Estimated by a model fitted to DFT

| Compound | Symmetry | Case | Method | Remark | Result |
|---|---|---|---|---|---|
| sphalerite ZnTe | - | V_Te defect paired with the F interstitial at nearest-neighbour distance | surrogate HSE06 | shallow levels aren't counted | ε(+1/-1) referenced to the valence band edge 1.38 eV |
| α-Al2O3 | R-3c | C on Al's site next to P on O's site | ML-estimated HSE06 | - | reaction energy gain for C_Al(+1) + P_O(+3) → C_Al–P_O(+4) 2.88 eV |
| wurtzite GaN | P63mc | Ge on Ga's site next to interstitial Be | estimated HSE06 | shallow levels aren't counted | +3/+1 level below the conduction band minimum 0.52 eV |
| sphalerite (ZnS) | - | nearest-neighbour pair of the O_i defect and one O atom in an interstitial position | ML-HSE06 | shallow levels aren't counted | (0/-2) level measured from the valence band maximum 1.92 eV |
| zinc-blende SiGe | - | single Co atom replacing Ge adjacent to As on the Ge sublattice, an ordered alloy | ML-HSE06 | shallow levels aren't counted | transition level above valence band (+1/0) 0.38 eV |
| tetragonal SnO | - | Na substituting for Sn immediately neighbouring S occupying one O site | ML-HSE06 | shallow levels aren't counted | (0/-1) level measured from the valence band maximum 0.32 eV |
| diamond | - | nickel atom at an interstitial site beside palladium on the carbon site | ML-HSE06 | - | binding energy (positive if they attract) (Pd_C(-1) + Ni_i(0) → Pd_C–Ni_i(-1)) 2.6 eV |
| 4H-SiC | - | complex of one As atom in place of a host Si atom and one Zr atom in place of a host Si atom at nearest-neighbour separation | ML-predicted HSE06 | - | binding energy (positive if they attract) (between neutral defects) 0.62 eV |
| polar orthorhombic HfO2 | - | Lu on Hf's site next to a vacancy of O | estimated HSE06 | - | binding energy (positive if they attract) (Lu_Hf(0) + v_O(+2) → Lu_Hf–v_O(+2)) 0.5 eV |
| CaF2 | - | Re_i with charge +1, fluorite-type | estimated r2SCAN | - | hopping barrier for long-range diffusion 1.71 eV |
| zinc-blende InP | - | +1 state of K interstitial | ML-predicted HSE06 | - | migration enthalpy 1.12 eV |
| beta-Si3N4 | - | B substituting for Si next to one C atom in place of a host N atom | ML-HSE06 | - | binding energy (positive if they attract) (B_Si(0) + C_N(+1) + h⁺ → B_Si–C_N(+2)) 1.6 eV |
| bixbyite In2O3 | - | extra Cr atom between lattice sites in the first coordination shell of interstitial Ni | estimated HSE06 | shallow levels aren't counted | transition level below conduction band (+3/+2) 1.16 eV |
| wurtzite AlN | P63mc | Li substituting for Al next to Re on the Al site | ML-estimated HSE06 | shallow levels aren't counted | +1/0 ionization level above the VBM 1.51 eV |
| Hf0.5Zr0.5O2 in hafnia's polar orthorhombic form, with Hf and Zr in alternate (001) planes | - | Ge_Zr-V_O complex | ML-estimated HSE06 | - | energy released by the reaction Ge_Zr(0) + v_O(+2) → Ge_Zr–v_O(+2) 0.94 eV |
| crystalline InGaZnO4, with Ga and Zn ordered in rows | - | Ge_Zn-H_i pair | ML-estimated HSE06 | - | charge-conserving binding energy for Ge_Zn(+2) + H_i(+1) → Ge_Zn–H_i(+3) -0.67 eV |